Task: estimate the ML-r²SCAN result for the (201) surface of MgCuAl [Pm].
Answer: workfunction 4.0 eV